Formula & Method & Remark & Work of separation [J m⁻²] \\
\hline
GeSe(001) (Pnma) with a CoGa(110) (Pm$\bar{3}$m) overlayer, fit 4 & ML-r2SCAN+rVV10 & this method failed a lab check & 1.20 \\
NbRh$_3$(110) (Pm$\bar{3}$m) with a PtS$_2$(0001) (P$\bar{3}$m1) overlayer & ML-r2SCAN+rVV10 & this method failed a lab check & 2.58 \\
CuBSe$_2$(101) (I$\bar{4}$2d) with a ScAl$_3$(110) (Pm$\bar{3}$m) overlayer & ML-r2SCAN+rVV10 & this method failed a lab check & 1.79 \\
P6/mmm AlB2(0001) on Pm-3m NiAl(111) & ML-r2SCAN+rVV10 & this method failed a lab check & 3.50 \\
Ga$_2$AsP(112) (P$\bar{4}$m2) [zincblende (110)] with a Cr$_5$B$_3$(112) (I4/mcm) overlayer, fit 3 & ML-r2SCAN+rVV10 & this method failed a lab check & 3.08 \\
Zn$_3$P$_2$(001) (P4$_2$/nmc) with a Bi$_4$Ge$_3$O$_{12}$(100) (I$\bar{4}$3d) overlayer & ML-r2SCAN+rVV10 & this method failed a lab check & 0.94 \\
RbYS$_2$(11$\bar{2}$0) (R$\bar{3}$m) with a ZnSe(111)A (F$\bar{4}$3m) overlayer & ML-r2SCAN+rVV10 & this method failed a lab check & 0.79 \\
Ag$_3$PS$_4$(100) (Pmn2$_1$) with a LaPt$_2$(111) (Fd$\bar{3}$m) overlayer, fit 2 & ML-r2SCAN+rVV10 & this method failed a lab check & 2.40 \\
Fm-3m Al(111) on Fm-3m ScAs(100) & ML-r2SCAN+rVV10 & this method failed a lab check & 1.15 \\
P-3m1 HfS2(0001) on Fm-3m PbF2(111) & ML-r2SCAN+rVV10 & this method failed a lab check & 0.30 \\
P63/mmc TiSe(10-10) on Pm-3m ScF3(100) & ML-r2SCAN+rVV10 & this method failed a lab check & 0.61 \\
Na$_2$PtO$_2$(011) (Immm) with a PrMg(100) (Pm$\bar{3}$m) overlayer & ML-r2SCAN+rVV10 & this method failed a lab check & 1.39 \\
BaTiO$_3$(11$\bar{2}$0) (R3m) with a Li$_3$NbO$_4$(100) (I$\bar{4}$3m) overlayer, fit 2 & ML-r2SCAN+rVV10 & this method failed a lab check & 0.77 \\
HfW$_2$(111) (Fd$\bar{3}$m) with a Fe$_2$O$_3$(0001) (R$\bar{3}$c) overlayer & ML-r2SCAN+rVV10 & this method failed a lab check & 4.83 \\
R3m InSe(0001) on Fm-3m BaSe(100) & ML-r2SCAN+rVV10 & this method failed a lab check & 0.28 \\
Pr$_2$O$_2$S(0001) (P$\bar{3}$m1) with a Ni$_3$Se$_2$(10$\bar{1}$1) (R32) overlayer, fit 3 & ML-r2SCAN+rVV10 & this method failed a lab check & 0.73 \\